* a-Si–Zn–O (22.2 at.% Si, 16.7 at.% Zn and 61.1 at.% O): ML-r2SCAN+rVV10 (remark: a learned potential made the glass) formation energy -2.48 eV atom⁻¹
* a-Bi–W–O (27.6 at.% Bi, 7.8 at.% W and 64.7 at.% O): ML-r2SCAN+rVV10 (remark: a learned potential made the glass) formation energy -1.62 eV atom⁻¹
* a-Al–Hf–Ti–Ga–O (16.3 at.% Al, 7.8 at.% Hf, 7 at.% Ti, 5.9 at.% Ga and 63 at.% O): ML-r2SCAN+rVV10 (remark: a learned potential made the glass) formation energy -3.18 eV atom⁻¹
* a-AgInSe (atomic ratio Ag:In:Se = 44:10:46): ML-r2SCAN+rVV10 (remark: a learned potential made the glass) formation energy -0.21 eV atom⁻¹
* GaMoNi amorphous alloy (atomic ratio Ga:Mo:Ni = 64:26:10): ML-r2SCAN (remark: a learned potential made the glass) formation energy 0.03 eV atom⁻¹
* a-SnBiSe (atomic ratio Sn:Bi:Se = 18:16:66): ML-r2SCAN+rVV10 (remark: a learned potential made the glass) formation energy -0.25 eV atom⁻¹
* a-Si–In–Ge–Zn–O (15.8 at.% Si, 7.7 at.% In, 7 at.% Ge, 6.2 at.% Zn and 63.3 at.% O): ML-r2SCAN+rVV10 (remark: a learned potential made the glass) formation energy -2.28 eV atom⁻¹
* amorphous As74La13B8Zr5 oxide: ML-r2SCAN+rVV10 (remark: a learned potential made the glass) formation energy -1.98 eV atom⁻¹
* a-C:H (87 at.% C and 13 at.% H, 2.505 g/cc): ML-r2SCAN+rVV10 (remark: a learned potential made the glass) formation energy 0.50 eV atom⁻¹
* amorphous Al54In36Ti10 oxide: ML-r2SCAN+rVV10 (remark: a learned potential made the glass) formation energy -2.72 eV atom⁻¹
* amorphous Zn7Te93: ML-r2SCAN+rVV10 (remark: a learned potential made the glass) formation energy 0.07 eV atom⁻¹
* amorphous Sb57B36Y7 oxynitride with 25% N: ML-r2SCAN+rVV10 (remark: a learned potential made the glass) formation energy -1.67 eV atom⁻¹
* CuAlYSi amorphous alloy (atomic ratio Cu:Al:Y:Si = 70:11:10:9): ML-r2SCAN (remark: a learned potential made the glass) formation energy -0.18 eV atom⁻¹
* amorphous S38Zn35Sb27 oxide: ML-r2SCAN+rVV10 (remark: a learned potential made the glass) formation energy -1.72 eV atom⁻¹
* amorphous Al65Zr18B10Si7 oxynitride with 70% N: ML-r2SCAN+rVV10 (remark: a learned potential made the glass) formation energy -1.86 eV atom⁻¹
* a-TaSeH (atomic ratio Ta:Se:H = 36:47:17, 2.254 g/cc): ML-r2SCAN+rVV10 (remark: a learned potential made the glass) formation energy -0.62 eV atom⁻¹
* amorphous Ni55Co45 oxynitride with 29% N: ML-r2SCAN+rVV10 (remark: a learned potential made the glass) formation energy -0.84 eV atom⁻¹
* amorphous Sc61Zr23Ba16 oxide: ML-r2SCAN+rVV10 (remark: a learned potential made the glass) formation energy -3.66 eV atom⁻¹
* amorphous Si87Zr13 oxynitride with 48% N: ML-r2SCAN+rVV10 (remark: a learned potential made the glass) formation energy -2.03 eV atom⁻¹
* amorphous Fe44Ni32Ti17C7: ML-r2SCAN (remark: a learned potential made the glass) formation energy -0.02 eV atom⁻¹
* a-Si–Ca–Ti–O (21.3 at.% Si, 14.1 at.% Ca, 2.7 at.% Ti and 62 at.% O): ML-r2SCAN+rVV10 (remark: a learned potential made the glass) formation energy -3.17 eV atom⁻¹
* a-ZnTeSe (atomic ratio Zn:Te:Se = 20:76:4): ML-r2SCAN+rVV10 (remark: a learned potential made the glass) formation energy -0.08 eV atom⁻¹
* amorphous As8Se73Te19: ML-r2SCAN+rVV10 (remark: a learned potential made the glass) formation energy 0.09 eV atom⁻¹
* a-Zr–La–Hf–O (26.7 at.% Zr, 5.1 at.% La, 2.4 at.% Hf and 65.8 at.% O): ML-r2SCAN+rVV10 (remark: a learned potential made the glass) formation energy -3.70 eV atom⁻¹